# Surrogate-model predictions for possibly hypothetical materials

When tetragonal CuCsSiS3 in I-4, No. 82 is calculated with ML-HSE06, the electronic permittivity is 4.1.
We ran ML-r²SCAN on triclinic AuSm3O6 in P-1, No. 2 and found that its electronic permittivity is 4.8.
We ran ML-HSE06 on monoclinic AsVO5 in P21/c, No. 14 and found that its electronic permittivity is 4.0.
We ran ML-r²SCAN on monoclinic GaScZnO4 in P2/m, No. 10 and found that its electronic permittivity is 4.0.
We ran ML-HSE06 on trigonal AlCuSrSi2S7 in P31, No. 144 and found that its electronic permittivity is 4.9.
We ran ML-HSE06 on rhombohedral BIO3 in R3m, No. 160 and found that its electronic permittivity is 3.6.
We ran ML-r²SCAN on monoclinic AlRb6Sb3 in P21/m, No. 11 and found that its electronic permittivity by r2SCAN is 6.2.
We ran ML-HSE06, on the structure from r²SCAN+U on triclinic Na4Mn3FeB4O12 in P1, No. 1 and found that its electronic permittivity is 2.8.
When NbVO5 in P42/m is calculated with ML-r²SCANh, the electronic permittivity is 4.8.
We ran ML-r²SCAN on tetragonal Na2LiN3H6 in P42/m, No. 84 and found that its electronic permittivity is 2.6.
We ran ML-r²SCAN on triclinic Na8O8H6 in P-1, No. 2 and found that its electronic permittivity is 2.3.
When monoclinic Ca2BSbO6 in C2, No. 5 is calculated with ML-r²SCAN, the electronic permittivity by r2SCAN is 3.2.
When monoclinic MoBeO3 in P21/c, No. 14 is calculated with ML-HSE06, the electronic permittivity is 6.4.
When monoclinic AlMg2AgSe4 in P21, No. 4 is calculated with ML-r²SCAN, the electronic permittivity by r2SCAN is 5.0.
We ran ML-r²SCAN on In2Sn2O7 in Fd-3m and found that its electronic permittivity by r2SCAN is 4.5.
When monoclinic Mg4Ba4SeS7 in P2/c, No. 13 is calculated with ML-r²SCAN, the electronic permittivity by r2SCAN is 4.6.
When HgCN3H6Cl3 in Cc is calculated with ML-HSE06, the electronic permittivity is 2.9.
When monoclinic NiH4As2O4 in C2/c, No. 15 is calculated with ML-r²SCAN, the electronic permittivity is 3.3.
We ran ML-B3LYP on orthorhombic FeMnSc4O8 in Pnma, No. 62 and found that its electronic permittivity is 4.3.
When monoclinic Y2CaS4 in P2/m, No. 10 is calculated with ML-HSE06, on the structure from r²SCAN+rVV10, the electronic permittivity in HSE06 is 5.1.
When triclinic TiZrK2As2O10 in P-1, No. 2 is calculated with ML-r²SCAN, the electronic permittivity is 3.4.
When trigonal Nb3SeI7 in P3m1, No. 156 is calculated with ML-HSE06, the electronic permittivity is 7.6.
When monoclinic C4H6CoO6 in P21/c, No. 14 is calculated with ML-HSE06, the electronic permittivity is 2.6.
We ran ML-HSE06 on monoclinic SrC2O5 in Cm, No. 8 and found that its electronic permittivity is 2.4.
We ran ML-r²SCANh on double perovskite tricalcium tungstate and found that its electronic permittivity is 3.9.
When LiHfO4 in C2/c is calculated with ML-HSE06, the electronic permittivity is 3.4.
When cubic SiC4 in Pn-3m, No. 224 is calculated with ML-r²SCAN, the electronic permittivity by r2SCAN is 3.5.
When Hf6Al4PtO13 in R3 is calculated with ML-PBEsol+U, the electronic permittivity is 7.4.
When rhombohedral Cr4AmY2LaO12 in R-3, No. 148 is calculated with ML-r²SCAN+U and HSE06, the electronic permittivity is 5.0.
When monoclinic MgV2O6 (magnesium metavanadate) in C2/m, No. 12 is calculated with ML-HSE06, on the structure from r²SCAN+U, the electronic permittivity in HSE06 is 4.2.
We ran ML-r²SCAN on rhombohedral LuBiO3 in R3c, No. 161 and found that its electronic permittivity is 5.0.
We ran ML-r²SCAN and HSE06 on monoclinic Tm2Ge2O7 (thulium pyrogermanate) in C2/m, No. 12 and found that its electronic permittivity is 3.2.